Surrogate-model predictions

{"formula": "hexagonal BN", "case": "nearest-neighbor pair of an Y_B substitution and P on the N site", "xc": "surrogate HSE06", "binding energy (positive if they attract) (P_N(+2) + Y_B(+1) + h⁺ → P_N–Y_B(+4)) [eV]": 2.32}
{"formula": "HfZrO4", "sg": "Pc", "case": "W on Zr's site next to Y on Hf's site, an ordered alloy", "xc": "surrogate HSE06", "association energy for W_Zr(0) + Y_Hf(-1) → W_Zr–Y_Hf(-1) [eV]": 0.09}
{"formula": "bixbyite In2O3", "case": "nearest-neighbour pair of Br occupying one O site and the Be-on-In substitution", "xc": "ML-estimated HSE06", "binding energy (positive if they attract) (Be_In(+1) + Br_O(+1) → Be_In–Br_O(+2)) [eV]": 1.45}
{"formula": "4H-SiC", "case": "Cl on C's site next to Sn on Si's site", "xc": "surrogate HSE06", "binding energy for all-neutral constituents [eV]": 0.36}
{"formula": "β-Ga2O3", "case": "C on Ga's site next to interstitial Ni", "xc": "ML-estimated HSE06", "pair binding energy (C_Ga(+1) + Ni_i(0) → C_Ga–Ni_i(+1)) [eV]": 1.28}
{"formula": "monoclinic ZrO2", "case": "C_i-Cu_i complex", "xc": "ML-estimated HSE06", "neutral-state association energy [eV]": 2.16}
{"formula": "θ-Al2O3", "case": "W in place of one Al atom paired with a Zr atom occupying an Al site", "xc": "estimated HSE06", "energy lowering upon pairing, W_Al(+2) + Zr_Al(+1) → W_Al–Zr_Al(+3) [eV]": -0.82}
{"formula": "HfO2", "sg": "Pca21", "case": "nearest-neighbour configuration of a single S atom replacing O and Sc at a site normally held by Hf", "xc": "estimated HSE06", "equilibrium binding energy at the host's own trapped hole's level [eV]": 1.64}
{"formula": "wurtzite GaN", "sg": "P63mc", "case": "substitutional Ge on the Ga site with one Zn atom in place of a host Ga atom as its nearest neighbour", "xc": "ML-HSE06", "complex binding energy for total charge 0 [eV]": 0.52}
{"formula": "crystalline InGaZnO4, with Ga and Zn ordered in rows", "case": "Be_In-Ga_i complex", "xc": "surrogate HSE06", "binding energy (positive if they attract) (Be_In(-1) + Ga_i(+3) → Be_In–Ga_i(+2)) [eV]": 3.54}